Q: What does ML-r²SCAN with HSE06 band edges give for an interstitial H atom in beta-tin tetraborate (in the growth that favours it most) (remark: further charges may be stable)?
A: The formation energy for EF in the middle of the band gap is 2.00 eV.

Q: What does ML-r²SCAN with HSE06 band edges give for P on Se's site in La2Se2O7 (space group P1) (in the growth that favours it most) (remark: further charges may be stable)?
A: The formation energy for EF in the middle of the band gap is 1.23 eV.

Q: What does an ML model of the study of a defect (r²SCAN, against HSE06's band edges) give for a Sc substitutional on Hf in CeHf3O8 (space group P1) (remark: further charges may be stable)?
A: The ΔHf of the defect at EF = E_VBM + Eg/2 in its most favorable growth limit is 0.80 eV.

Q: What does ML-r²SCAN with HSE06 band edges give for a W substitutional on Cu in Cu2HfTe2Se (space group C2/m) (in the growth that favours it most) (remark: further charges may be stable)?
A: The formation energy for EF in the middle of the band gap is 3.49 eV.

Q: What does an ML model of the study of a defect (r²SCAN, against HSE06's band edges) give for a N substitutional on O in MgAlBO4 (space group P1) (remark: further charges may be stable)?
A: The ΔHf of the defect at EF = E_VBM + Eg/2 in its most favorable growth limit is 2.14 eV.

Q: What does ML-r²SCAN+rVV10 with HSE06 band edges give for a Rb vacancy in RbKFe4S6 (space group Amm2) (in the growth that favours it most) (remark: further charges may be stable)?
A: The formation energy for EF in the middle of the band gap is 0.47 eV.

Task: estimate the ML model of the study of a defect (r²SCAN+rVV10, against HSE06's band edges) result for a Ni substitutional on Al in In7AlSb8 (space group F-43m) (remark: further charges may be stable).
Answer: ΔHf of the defect at EF = E_VBM + Eg/2 in its most favorable growth limit 1.81 eV

Task: estimate the ML-r²SCAN with HSE06 band edges result for a F substitutional on Te in Cu2ZnPoTeS3 (space group Cm) (in the growth that favours it most) (remark: further charges may be stable).
Answer: formation energy for EF in the middle of the band gap 1.05 eV

Task: estimate the ML-r²SCAN with HSE06 band edges result for an O vacancy in Sc3IrO6 (space group R-3) (in the growth that favours it most) (remark: further charges may be stable).
Answer: formation energy for EF in the middle of the band gap 3.33 eV

Q: What does ML-r²SCAN with HSE06 band edges give for an O vacancy in Ba2YHO3 (space group P4/nmm) (in the growth that favours it most) (remark: further charges may be stable)?
A: The formation energy for EF in the middle of the band gap is -1.38 eV.

Q: What does an ML model of the study of a defect (r²SCAN, against HSE06's band edges) give for a C substitutional on Sn in Bi12SnO20 (space group I23) (remark: further charges may be stable)?
A: The ΔHf of the defect at EF = E_VBM + Eg/2 in its most favorable growth limit is 0.03 eV.

Q: What does ML-r²SCAN with HSE06 band edges give for a Zr substitutional on Ho in CsK2Ho(PO4)2 (space group P-3m1) (in the growth that favours it most) (remark: further charges may be stable)?
A: The formation energy for EF in the middle of the band gap is -0.37 eV.

Task: estimate the ML-r²SCAN+rVV10 with HSE06 band edges result for a vanadium substitutional on Zn in Cd4ZnTe5 (space group R3m) (in the growth that favours it most) (remark: further charges may be stable).
Answer: formation energy for EF in the middle of the band gap 0.95 eV

Q: What does an ML model of the study of a defect (r²SCAN, against HSE06's band edges) give for a Rh substitutional on Cu in Cu2HgGeTeS3 (space group Cm) (remark: further charges may be stable)?
A: The ΔHf of the defect at EF = E_VBM + Eg/2 in its most favorable growth limit is 1.92 eV.

Task: estimate the ML-r²SCAN with HSE06 band edges result for Al on Ge's site in BaGe5O11 (space group P21/c) (in the growth that favours it most) (remark: further charges may be stable).
Answer: formation energy for EF in the middle of the band gap 0.67 eV

Q: What does ML-r²SCAN with HSE06 band edges give for S vacancy in Na2ZnSnS4 (space group I-42m) (in the growth that favours it most) (remark: further charges may be stable)?
A: The formation energy for EF in the middle of the band gap is 1.12 eV.